# Properties predicted by machine learning (not simulated directly)

compound, space group, theory, compression modulus [GPa]
Zr4Ni12S15O5, Pca21, ML-r²SCAN+U, 103
CsLi6BiO6, R-3m, ML-r2SCAN meta-GGA, 82
AlTa5P2, I4/mcm, ML-r2SCAN meta-GGA, 225
Al2NiGa, Cmcm, ML-r2SCAN meta-GGA, 118
Zn2Hf3N, P4132, ML-DFT (PBEsol), 151
RuSc2FeTe6, Pc, ML-r²SCAN+rVV10, 45
NiSi64, R-3m, ML-r2SCAN meta-GGA, 96
MnEu2P2, Cmc21, ML-r2SCAN meta-GGA, 51